Machine-learning estimates, not calculations

compound  symmetry  system  functional  remark  result
α-aluminum(III) oxide  R-3c, rhombohedral  Te–Cu complex (Te<sub>O</sub>–Cu<sub>i</sub>)  estimated hybrid DFT (HSE06)  -  binding energy (positive if they attract) (Te_O(+1) + Cu_i(+2) → Te_O–Cu_i(+3)) 0.02 eV
diamond cubic Si  Fd-3m  Al on Si's site next to Ga on Si's site  ML-predicted hybrid DFT (HSE06)  shallow levels aren't counted  transition level above valence band (0/-1) 0.41 eV
HfZrO4  Pc  Mg on Zr's site next to interstitial Be, an ordered alloy  ML-hybrid DFT (HSE06)  -  binding energy (positive if they attract) (Mg_Zr(-2) + Be_i(0) → Mg_Zr–Be_i(-2)) 0.37 eV
TiO2  I41/amd  Fe migration by the interstitial mechanism, anatase, charge +2  ML-predicted DFT (r2SCAN)  -  migration barrier 0.82 eV
monoclinic HfO2  P21/c  As on O's site next to F on O's site  ML-hybrid DFT (HSE06)  -  binding energy (positive if they attract) (As_O(+5) + F_O(+1) → As_O–F_O(+6)) -0.76 eV
monoclinic gallium sesquioxide  -  C–Ge complex (C<sub>O</sub>–Ge<sub>Ga</sub>)  ML-hybrid DFT (HSE06)  shallow levels aren't counted  transition level above valence band (0/-1) 3.26 eV
3C-carborundum  F-43m, cubic  Cd–Fe complex (Cd<sub>C</sub>–Fe<sub>i</sub>)  ML-estimated hybrid DFT (HSE06)  -  binding energy (positive if they attract) (Cd_C(-1) + Fe_i(+1) → Cd_C–Fe_i(0)) 2 eV
monoclinic indium gallium zinc oxide  P2/m, monoclinic  Nb–vacancy complex (Nb<sub>In</sub>–V<sub>In</sub>), an ordered alloy  ML-hybrid DFT (HSE06)  shallow levels aren't counted  transition level below conduction band (0/-1) 1.97 eV